Rough figures, taken from calculations and perturbed at random

monoclinic HfO2, interstitially diffusing Sn with charge +4 / approximate r2SCAN / migration barrier (within the (-1 0 2) plane) 3.05 eV